Estimated by a model fitted to DFT

With estimated HSE06, we obtain for the N_i defect adjacent to S on the Si sublattice in 4H-SiC (remark: shallow levels aren't counted) an energy of the +2/+1 transition below the conduction band bottom of 2.92 eV.
Calculations on substitutional Si on the Hf site in the first coordination shell of Ag at a site normally held by Hf in HfO2 in Pca21 with ML-estimated HSE06 (remark: shallow levels aren't counted) yield a E_C − ε(-2/-3) of 4.13 eV.
Calculations on substitutional gallium on the oxygen sublattice next to an Y_Zr substitution in baddeleyite (ZrO2) with ML-predicted HSE06 yield an association energy for Ga_O(0) + Y_Zr(-1) → Ga_O–Y_Zr(-1) of 0.25 eV.
Calculations on a Mg atom occupying a Ga site beside C substituting for Ga in β-Ga2O3 in C2/m with ML-HSE06 (remark: shallow levels aren't counted) yield a E(+1/0) − E_VBM of 0.99 eV.
With surrogate HSE06, we obtain for P at a site normally held by O with Ga occupying one O site as its nearest neighbour in α-Al2O3 a binding energy (positive if they attract) (Ga_O(+1) + P_O(0) → Ga_O–P_O(+1)) of 2.7 eV.
With ML-predicted HSE06, we obtain for a complex of Ga substituting for Al and a P atom occupying an Al site in wurtzite AlN an energy released by the reaction Ga_Al(0) + P_Al(0) → Ga_Al–P_Al(0) of 0.12 eV.